Tm3Co2Si3 (space group #63) was studied in ML-r2SCAN (remark: 4f levels left out), where its predicted E_gap equals 0.0 eV.

CsCSF3 (space group #2) was studied in ML-r2SCAN, where its predicted E_gap equals 4.9 eV.

LaRh3Zn7 (space group #167) was studied in ML-r2SCAN, where its predicted E_gap equals 0.0 eV.

Mg3SbN (space group #185) was studied in ML-r2SCAN+rVV10, where its predicted E_gap equals 1.2 eV.

Zn6MnRh5 (space group #65) was studied in ML-r2SCAN, where its predicted E_gap equals 0.0 eV.

Within ML-r2SCAN, V5C4O (space group R-3m) is found to have a predicted E_gap of 0.0 eV.

Within ML-r2SCAN, ThMgCa2 (space group #123) is found to have a predicted E_gap of 0.0 eV.

ZnTcAg5Hg (space group Imm2) was studied in ML-r2SCAN, where its predicted E_gap equals 0.0 eV.